According to ML-r2SCAN+U, the (01-18) surface of Ba2Co(BO3)2 (R-3m) (from the bulk band edges) has an ionization potential of 4.42 eV.

According to ML-HSE06, the (010) surface of BaBi2Ta2O9 (Aea2) (from the bulk band edges) has an ionization potential of 7.26 eV.

At the ML-HSE06 level, the (001) NiCd₂P₂O₈ surface (P-1, triclinic) (from the bulk band edges) shows an ionization potential of 7.92 eV.

According to ML-r2SCAN, the (100) lithium zinc fluorosulphate surface (C2/c, monoclinic) (from the bulk band edges) has an ionization potential of 8.04 eV.

According to ML-HSE06, the (100) surface of ZnSnSiO5 (C2/c) (from the bulk band edges) has an ionization potential of 8.28 eV.

According to ML-HSE06, the (11-22) Sn₂GeO₄ surface (P3m1, trigonal) (from the bulk band edges) has an ionization potential of 5.51 eV.

According to ML-HSE06, the (101) In₂ZnGeN₄ surface (I-42m, tetragonal) (from the bulk band edges) has an ionization potential of 5.87 eV.

According to ML-r2SCAN, the (100) surface of SnGeF6 (Fm-3m) (from the bulk band edges) has an ionization potential of 8.01 eV.

According to ML-HSE06, the (011) surface of GeMo2F12 (P-1) (from the bulk band edges) has an ionization potential of 8.88 eV.

At the ML-HSE06 level, the (100) molybdenum(IV) oxide surface (P2₁/c, monoclinic) (from the bulk band edges) shows an ionization potential of 5.41 eV.

According to ML-HSE06, the (110) CdSrGe₂O₆ surface (C2/c, monoclinic) (from the bulk band edges) has an ionization potential of 7.97 eV.

At the ML-r2SCAN+rVV10 level, the (001) Ba₂As₂O₂Se₃ surface (C2/m, monoclinic) (from the bulk band edges) shows an ionization potential of 4.80 eV.